Predictions of a model fitted to DFT for materials that may not exist (not simulated directly):

We ran ML-r2SCAN with HSE06's shift on amorphous TiTeYO<sub>x</sub> (Ti:Te:Y = 85:9:6) (remark: a learned potential made the glass; this method failed a lab check) and found that its estimated Tauc gap is 3.86 eV.

We ran ML-r2SCAN+rVV10, quasi-harmonic to first order on In<sub>8</sub>SbAs<sub>7</sub> in No. 216 and found that its mean linear thermal expansion at 300 K by r2SCAN is 5.1 10⁻⁶/K.

When a S-on-Ir antisite defect in IrPS in No. 29 is calculated with ML-DD-RSH-CAM (remark: further charges may be stable), the transition level above valence band (+1/0) is 1.50 eV.

We ran ML-r2SCAN meta-GGA on LiAlV3SbSe6 in R-3m and found that its estimated band gap is 0.10 eV.

We ran ML-r2SCAN meta-GGA on the ErPt<sub>2</sub>–InAlAs<sub>2</sub>(001) interface and found that its interface energy is 0.46 J/m².

When CsAgAc<sub>2</sub>F<sub>8</sub> in No. 10 is calculated with ML-r2SCAN meta-GGA, the hole mass is 15.1 m_e.

We ran ML-r2SCAN meta-GGA on a dilute Zr solute in fcc aluminium and found that its heat of solution from its element is -1.31 eV.

We ran ML-r2SCAN meta-GGA on the (010) face of LaP<sub>5</sub>O<sub>14</sub> (lanthanum ultraphosphate) in No. 1 and found that its surface energy is 0.64 J/m2.

We ran ML-r2SCAN+rVV10 on amorphous InSnGeO<sub>x</sub> (In:Sn:Ge = 78:20:2) (remark: a learned potential made the glass) and found that its density is 6.80 g/cm³.

When RaPa<sub>2</sub>Be<sub>14</sub>Si<sub>7</sub>W<sub>7</sub>N<sub>32</sub> in No. 156 is calculated with ML-r2SCAN meta-GGA, the electronic permittivity by r2SCAN is 7.36.

When the interface of In<sub>0.375</sub>Ga<sub>0.625</sub>As<sub>0.0625</sub>Sb<sub>0.9375</sub> with Cd<sub>0.5</sub>Hg<sub>0.5</sub>Se on a (001) InP substrate is calculated with ML-HSE06 + SOC (remark: this method failed a lab check), the hole barrier from the first layer into the second is 1.20 eV.

When Hf and Pt on each other's sites in HfPt<sub>7</sub> in No. 139 (charge: 0) is calculated with ML-r2SCAN meta-GGA, the energy to exchange two nearby atoms is 1.19 eV.

When the (010) face of NaSrGaAg<sub>2</sub>Se<sub>4</sub> in No. 2 is calculated with ML-r2SCAN meta-GGA, the surface energy is 0.34 J/m2.

We ran ML-r2SCAN meta-GGA on the ZrRuSi–AlP(001) interface and found that its interface energy is 0.82 J/m².

When CsCO<sub>3</sub> in No. 14 (at T = 300 K) is calculated with ML-r2SCAN meta-GGA, the isotopically pure lattice thermal conductivity is 0.62 W/(m K).

When Au(111)/PbSe(110) is calculated with ML-r2SCAN+rVV10 with HSE06 band edges (remark: this method failed a lab check), the electron barrier is -0.05 eV.

When the (010) face of Pb<sub>2</sub>CaGd<sub>6</sub>O<sub>12</sub> in No. 68 (from the bulk band edges) is calculated with ML-r2SCAN meta-GGA, the ionization potential is 4.68 eV.

We ran ML-r2SCAN meta-GGA on Ag<sub>2</sub>Au<sub>8</sub>Ga in No. 12 and found that its estimated band gap is 0.00 eV.

We ran ML-r2SCAN+rVV10 on the (10-10) face of PtRuN<sub>8</sub>F<sub>24</sub> in No. 160 and found that its surface energy is 0.13 J/m2.

When O and Y on each other's sites in Y<sub>3</sub>O<sub>4</sub>F in No. 12 (charge: 0) is calculated with ML-r2SCAN+rVV10, the energy to exchange two nearby atoms is 9.30 eV.

When K(110)/Sb<sub>2</sub>O<sub>3</sub>(100) is calculated with ML-r2SCAN+rVV10 with HSE06 band edges, the electron barrier is 0.09 eV.

When Hf<sub>2</sub>BSb in No. 194 is calculated with ML-r2SCAN meta-GGA, the formation energy is -0.70 eV/atom.

We ran ML-r2SCAN+rVV10 on Ag(111)/B-ended ZrB<sub>2</sub>(0001) (remark: this method failed a lab check) and found that its work of separation is 2.94 J/m².

When the (10-1) face of Li<sub>3</sub>YBr<sub>6</sub> (lithium yttrium bromide) in No. 14 (from the bulk band edges) is calculated with ML-r2SCAN+rVV10, the ionization potential is 7.60 eV.